Rough figures, taken from calculations and perturbed at random

Task: estimate the approximate HSE06 result for N on C's site next to P on C's site in diamond.
Answer: energy released by the reaction N_C(0) + P_C(+1) → N_C–P_C(+1) 0.49 eV

Task: estimate the approximate HSE06 result for the La_Hf-Si_Hf complex in m-HfO2.
Answer: pair binding energy (La_Hf(0) + Si_Hf(0) → La_Hf–Si_Hf(0)) 1.78 eV

Q: What does approximate r2SCAN give for the -4 state of vacancy-mediated Ca_B (V_B partner) in zinc-blende BAs (remark: The guest and the vacancy have formal charges of one sign, so they may repel, and be kept together only by the definition; The r2SCAN search in 216 sites also met a path whose top is at only about 3.2 eV)?
A: The diffusion barrier (in all three dimensions) is 3.65 eV.

Task: estimate the approximate HSE06 result for the Al_Si-Ti_Hf pair in hafnon, HfSiO4.
Answer: charge-conserving binding energy for Al_Si(-1) + Ti_Hf(0) → Al_Si–Ti_Hf(-1) 0.53 eV

Task: estimate the approximate r2SCAN result for the +2 state of O-site S with an adjacent O vacancy in SnO [P4/nmm] (tetragonal).
Answer: diffusion barrier (within the (0 0 1) plane) 0.8 eV

Task: estimate the approximate HSE06 result for substitutional Mg on the B site paired with C at a site normally held by B at nearest-neighbour distance in cubic BN.
Answer: pair binding energy (C_B(+1) + Mg_B(0) → C_B–Mg_B(+1)) -0.05 eV

Q: What does approximate HSE06 give for the S-on-Si substitution with the N_i defect as its nearest neighbour in c-Si (remark: at or just beyond a band edge in HSE06)?
A: The ε(0/-1) above the valence band maximum is 0.9 eV.

Task: estimate the approximate HSE06 result for substitutional C on the O sublattice next to substitutional Ti on the In sublattice in bixbyite In2O3.
Answer: location of ε(+2/+1) above the valence band edge 2.72 eV

Task: estimate the approximate HSE06 result for the C_Ga-Sc_Ga pair in wurtzite GaN.
Answer: binding energy associated with C_Ga(+1) + Sc_Ga(0) + e⁻ → C_Ga–Sc_Ga(0) 0.34 eV

Q: What does approximate HSE06 give for a complex of F occupying one O site and Nb on the Zr sublattice at nearest-neighbour separation in monoclinic ZrO2?
A: The fixed-charge binding energy (q = +2) is -0.37 eV.

Task: estimate the approximate HSE06 result for nitrogen at an oxygen site paired with an extra, interstitial lithium atom in beta-Ga2O3.
Answer: fixed-charge binding energy for N_O(-1) + Li_i(+1) → N_O–Li_i(0) 0.57 eV

Task: estimate the approximate HSE06 result for a hydrogen atom at an interstitial site beside a vacant fluorine site in fluorite CaF2.
Answer: pair binding energy for a Fermi level at mid-gap -0.31 eV

Task: estimate the approximate r2SCAN result for the Ge interstitial in charge state +2 in bulk 2H-WSe2 (remark: r2SCAN's barrier changed by -0.14 eV from the smaller supercell to the larger, so it may not be converged in the cell's size).
Answer: kinetic barrier to long-range diffusion (within the (0 0 1) plane) 0.98 eV

Task: estimate the approximate HSE06 result for diffusing Sb interstitials in charge state -1 in AlN [P63mc] (wurtzite) (remark: r2SCAN's barrier changed by +0.52 eV from the smaller supercell to the larger, so it may not be converged in the cell's size).
Answer: migration energy (within the (0 0 1) plane) 1.89 eV

Task: estimate the approximate HSE06 result for the As_Te-H_i complex in zinc-blende CdTe.
Answer: binding energy for As_Te(-1) + H_i(+1) → As_Te–H_i(0) 1.22 eV

Q: What does approximate HSE06 give for Al on Ti's site in anatase TiO2 (remark: the host may rearrange around Al_Ti(+1))?
A: The transition level above valence band (+1/0) is 0.04 eV.

Task: estimate the approximate HSE06 result for Mg at a Si site paired with Mg substituting for Si in β-Si3N4.
Answer: binding energy when E_F lies at mid-gap -2.34 eV

Task: estimate the approximate HSE06 result for a missing La atom paired with a V_O vacancy in A-type La2O3.
Answer: -2/-3 ionization level above the VBM 4.47 eV

Q: What does approximate HSE06 give for Hf substituting for Al as a nearest neighbour of Cl on the O sublattice in alpha-Al2O3 [R-3c] (remark: Cl_O–Hf_Al(0) has rearranged away from the named sites; the host may rearrange around Cl_O–Hf_Al(0))?
A: The pair binding energy at total charge 0 is 1.34 eV.

Task: estimate the approximate HSE06 result for the nearest-neighbour pair of a single W atom replacing Hf and the La_Zr substitutional defect in Hf0.5Zr0.5O2 in hafnia's polar orthorhombic form, with Hf and Zr in alternate (001) planes (remark: some electrons of La_Zr–W_Hf(-5) may be the host's own; La_Zr–W_Hf(-5) may not be converged; La_Zr–W_Hf(-7) may not be converged; some electrons of La_Zr–W_Hf(-7) may be the host's own; the host may rearrange around La_Zr–W_Hf(-7)).
Answer: -5/-7 thermodynamic level (from VBM) 5.59 eV

Task: estimate the approximate r2SCAN result for interstitial Ag atoms in the +1 charge state in InGaAs2 (ordered zinc-blende).
Answer: hopping barrier for long-range diffusion (in all three dimensions) 0.63 eV

Task: estimate the approximate r2SCAN result for mobile interstitial Pt in charge state 0 in GeO2 [P3121] (α-quartz).
Answer: migration barrier (along [0 0 1]) 0.51 eV

Q: What does approximate HSE06 give for the Hf_Si-V_O complex in α-quartz SiO2?
A: The binding energy, neutral complex from neutral partners is 0.07 eV.

Task: estimate the approximate HSE06 result for a nearest-neighbor pair of O in place of one C atom and an O atom occupying a C site in 3C-SiC.
Answer: ε(+4/+2) above the valence band maximum 0.88 eV